## C3H11N11O3 in P-1, (010) surface
ML-r2SCAN+rVV10 results
estimated band gap energy at the crystal face: 3.14 eV

## tetragonal SnSrO3 in #140, (100) slab
ML-r2SCAN meta-GGA results
estimated band gap energy at the crystal face: 1.97 eV

## rhombohedral HfZnLa2O6 in #148, (0001) slab
ML-r2SCAN meta-GGA results
estimated band gap energy at the crystal face: 3.50 eV

## monoclinic MgSrAs3O2N5 in #14, (001) slab
ML-r2SCAN meta-GGA results
estimated band gap energy at the crystal face: 2.49 eV